Crystal	Space group	Case	Theory	Result
junction between Si and In₀.₃₁₂₅Al₀.₆₂₅Ga₀.₀₆₂₅As (substrate: Si(001))	-	-	ML-HSE06 + SOC	estimated first layer's gap 1.19 eV
Nb₅Sc₇	Pmm2, orthorhombic	-	ML-r²SCAN	reflectance (450 nm) 52.8 %
Zr2CuSn4Bi2O12	Cm	-	ML-r²SCAN	volume 15.4 Å³ per atom
La₆ScPd₂	I4/mcm, tetragonal	-	ML-r2SCAN+rVV10	elastic constant (C11) 57 GPa
ZrNiZn	P63/mmc	-	ML-r²SCAN	states at the Fermi level 0.636 per eV per atom
Sc₂Ga₃As₂	P-1, triclinic	-	ML-r²SCAN	daylight through a 10 nm film 19.6 %
Mg3In2Te6	R3	-	ML-r2SCAN+rVV10	cohesive energy 3.07 eV/atom
Y₉Mg₉In₃Ag₂Rh	C2, monoclinic	-	ML-r²SCAN	interband ε2 (0.75 eV) 55
BaCa₃Zn₈	R3m, rhombohedral	-	ML-r²SCAN	resistivity times mean free path 15.3 ×10⁻¹⁶ Ω m²
Ca₃BN₃	P4/mmm, tetragonal	-	ML-r²SCAN	vibrational free energy (600 K) -38 meV/atom
Ba₄Rh₃	C2/m, monoclinic	-	ML-r²SCAN	reflectance (dip in reflectance) 43.8 %
Li2Zr3N4	R-3m	-	ML-r²SCAN	interband ε2 (0.5 eV) 11.0
Mg₃Al₁₆ZnNi₄O₃₂	P-1, triclinic	-	ML-r2SCAN+U shifted to the HSE06 gap	Abbe number 66
Ta₃Mn₄V₃ZnW₅	Immm, orthorhombic	-	ML-r²SCAN	elastic constant (C13) 130 GPa
HgCdAsBr	P2/m, monoclinic	-	ML-r2SCAN + SOC	valence spin splitting coefficient α 0.0000 eV Å
Sr₁₇Mn₈V₃Sb₃O₄₂	P1, triclinic	at 300 K	ML-r2SCAN+U	lattice thermal conductivity in 100 nm grains 1.49 W/(m K)